* Cs2Ca4SiAs2 (P21/m): ML-r2SCANh (remark: without LO-TO splitting) highest optical phonon frequency at Γ 277 cm^-1
* PdGe₂ (I4/mmm), (110)-oriented surface: ML-r²SCAN F adsorption energy (r2SCAN) -0.5 eV
* Ba₂Zr₂Pd₃SeS₁₁ (Pmc2₁): ML-r²SCAN K0 45 GPa
* a-As-S-P (23 at.% S and 6 at.% P, balance As): ML-r²SCAN (remark: a learned potential made the glass) DC dielectric constant 14
* ReSc/a-HfSiO₄: ML-r²SCAN (remark: a learned potential made the glass; this method failed a lab check) effective workfunction Φ_eff 3.7 eV
* Co2AlAu2 (Cmmm), Al and Au on each other's sites, charge: 0: ML-r²SCAN close anti-site pair energy 0.7 eV
* NaIrO₃ (C2/m), neutral missing O atom, oxygen chemical potential at its upper limit: ML-HSE defect formation enthalpy ΔHf 2.4 eV
* TiZr₂C₃ (P-3m1), (10-14)-oriented surface: ML-DFT-LDA γ_surf 1.9 J/m^2